Approximate values from a learned model for materials that may not exist

Q: What does ML-DFT-r2SCAN give for Bi₂ZrO₅ in Fdd2, #43?
A: The high-frequency dielectric constant is 5.60.

Task: estimate the ML-DFT-r2SCAN result for LiScIn₄S₈ in R3m, #160.
Answer: ion-clamped dielectric constant (r²SCAN) 6.49

Q: What does ML-DFT-r2SCAN give for Cu₃VTe₃S in R3m, #160?
A: The high-frequency dielectric constant is 9.6.

Q: What does ML-DFT-r2SCAN give for Sm₂TiO₅ in Pnma, #62?
A: The high-frequency dielectric constant is 4.20.

Task: estimate the ML-DFT-r2SCAN result for RbGaO₂ in Pna2₁, #33.
Answer: ion-clamped dielectric constant (r²SCAN) 2.94

Task: estimate the ML-DFT-r2SCAN result for Sr₂TaN₃ in C2/c, #15.
Answer: ion-clamped dielectric constant (r²SCAN) 5.20

Q: What does ML-DFT-HSE06 give for C16H12MnTa2O4 in P-1?
A: The high-frequency dielectric constant is 3.29.

Task: estimate the ML-DFT-r2SCAN result for NaAl₃P₂Se₂ in P4̄m2, #115.
Answer: ion-clamped dielectric constant (r²SCAN) 5.61

Task: estimate the ML-DFT-HSE06 result for NaCrS₂ (sodium chromium disulfide) in R3̄m, #166.
Answer: high-frequency dielectric constant 6.20

Task: estimate the ML-DFT-r2SCAN result for SrZnGa₂S₅ in Pca2₁, #29.
Answer: ion-clamped dielectric constant (r²SCAN) 5.09

Task: estimate the ML-PBEsol+U result for Ce₂O₂IBr in P4mm, #99.
Answer: high-frequency dielectric constant 4.95

Q: What does ML-DFT-r2SCAN give for NaGa2BTe5 in R32?
A: The ion-clamped dielectric constant (r²SCAN) is 7.49.